Surrogate-model predictions (not first-principles results).

Calculations on TlAuBiCl (No. 164) with ML-r²SCAN yield an energy of formation of -0.45 eV/atom.
With ML-r²SCAN, we obtain for Zr5Ga (No. 123) an energy of formation of -0.17 eV/atom.
Calculations on Ce9Zr3C4O32 (No. 63) with ML-r²SCAN yield an energy of formation of -3.08 eV/atom.
Calculations on LaPt2Cu (No. 166) with ML-r²SCAN yield an energy of formation of -0.86 eV/atom.
With ML-optB86b-vdW, we obtain for TlRu11O44(AtO3) (No. 200) an energy of formation of -0.66 eV/atom.
Calculations on In2SiS (No. 1) with ML-r²SCAN+rVV10 yield an energy of formation of -0.29 eV/atom.
With ML-r²SCAN, we obtain for Ca2Pd3AuFe4 (No. 164) an energy of formation of -0.21 eV/atom.
With ML-r²SCAN, we obtain for NbNi6Sb2MoAs6 (No. 1) an energy of formation of -0.29 eV/atom.